# Values estimated by a neural network for real and hypothetical materials

According to ML-r2SCAN+rVV10, 2L-ScHCl (remark: this method failed a lab check) has an energy per unit area required to separate the layers of 0.232 J m⁻².
At the ML-r²SCAN level, monoclinic CaSnP4O12 (C2/c, No. 15) shows a static dielectric constant of 9.9.
According to ML-HSE, Ba3Al5ZnSiPO15 (Pmn21) has a predicted bandgap energy of 4.94 eV.
According to ML-r2SCAN+rVV10, the (100) orthorhombic Ag2SnSe2Te surface (Cmc2_1, No. 36) has an ionisation energy of 5.39 eV.
At the ML-r2SCAN with hybrid band edges level, a-Si0.7Hf0.3O2 on Ga2AsP (remark: a learned potential made the glass; this method failed a lab check) shows a band offset CBM(insulator) − CBM(semiconductor) of 2.95 eV.
At the ML-r²SCAN level, cubic Zr4Ti4Cu3N3O2 (Pm-3m, No. 221) shows a heat of formation of -1.48 eV per atom.
According to ML-r²SCAN, the (331) surface of Cu7Ti (Fm-3m) has a ΔE_ads(COOH) at the r²SCAN level of -1.89 eV.
According to ML-r²SCAN, BaVPbOF8 (P-4b2) has a static dielectric constant of 12.3.
According to ML-r2SCAN+rVV10 with HSE06 band edges, cubic C(110) deposited on CsAu(110) has a band offset VBM(film) − VBM(substrate) of -1.15 eV.
At the ML-r2SCAN+rVV10 with HSE06 band edges level, K(110)/ZrO2(001) (tetragonal zirconia type) shows a Schottky barrier Φ_n of 0.46 eV.
According to ML-r²SCAN, tetragonal PrLuO2I2 (P4mm, No. 99) has a compression modulus of 26.8 GPa.
According to ML-r²SCAN, the (101) surface of La5RuIn2 (Pbam) has a specific surface energy of 0.79 J m⁻².
At the ML-r²SCAN level, the (112) orthorhombic intermetallic Y6MgAg5 surface (Immm, No. 71) shows a specific surface energy of 1.08 J m⁻².
At the ML-r²SCAN level, amorphous SiO2/HfO2 with an oxide layer of 75% P and 25% Sc (remark: a learned potential made the glass; this method failed a lab check; the HfO2 is largely crystalline) shows a change in threshold voltage of -0.395 V.
At the ML-r²SCAN level, a neutral C vacancy defect in cubic Y4CN3 (Pm-3m, No. 221) (under carbon-rich conditions) shows an E_form of -0.29 eV.
According to an ML model of a learned potential, non-crystalline Si0.75Al0.25OxNy (N/(N+O) = 0.17) has a density of 2.49 g/cc.
According to ML-HSE06+SOC, an Al0.625Ga0.375As0.875P0.125/Al0.4375Ga0.5625As0.75P0.25 heterostructure (substrate: In0.5625Ga0.4375P(001)) (remark: this method failed a lab check) has a band offset CBM(second layer) − CBM(first layer) of 0.02 eV.
According to ML-r²SCAN, the (0001) hexagonal PbSnSb2O6 surface (P6_3/m, No. 176) has an ionisation energy of 5.18 eV.
According to ML-rev-vdW-DF2, rhombohedral potassium tin oxide K2Sn2O3 (R-3m, No. 166) has a predicted bandgap energy of 0.96 eV.
According to ML-r2SCAN+rVV10, amorphous Si72Sn28 oxynitride with 53% N (remark: a learned potential made the glass) has a density of 3.90 g/cc.
At the ML-HSE level, monoclinic barium thorium hafnium oxide Ba2ThHf6O16 (P2_1/m, No. 11) shows a predicted bandgap energy of 5.56 eV.
According to ML-r2SCAN+rVV10 with HSE06 band edges, Nb(110)/matlockite-structured BiOCl(001) has a Schottky barrier Φ_n of -0.09 eV.
According to ML-r²SCAN, the (001) triclinic C5H18CeClO10 surface (P-1, No. 2) has an ionisation energy of 3.51 eV.
At the ML-r2SCAN+rVV10 with HSE06 band edges level, SnS2(0001) deposited on AlAs(110) shows a band offset VBM(film) − VBM(substrate) of -1.29 eV.